CaRu2GaP [I4mm] was studied in ML-r2SCAN, where its Im ε_inter at ħω = 2 eV equals 15.5. Ag5SeH2 [Cm] was studied in ML-r2SCAN, where its Im ε_inter at ħω = 2 eV equals 9.6. Y2HfFe2 [P4/mbm] was studied in ML-r2SCAN, where its Im ε_inter at ħω = 2 eV equals 21.0. Within ML-r2SCAN, YRhCu2 [I4/mmm] is found to have an Im ε_inter at ħω = 2 eV of 20.9. Ca4Ir8Cu7 [P21/m] was studied in ML-r2SCAN, where its Im ε_inter at ħω = 2 eV equals 24.6. La4ZnNi16Pd3 [F-43m] was studied in ML-r2SCAN, where its Im ε_inter at ħω = 2 eV equals 22.1. Within ML-r2SCAN+rVV10, HfTaSe4 [C2/m] is found to have an Im ε_inter at ħω = 2 eV of 9.1. Mg2TaInCoGe5 [C2/m] was studied in ML-r2SCAN, where its Im ε_inter at ħω = 2 eV equals 26.6.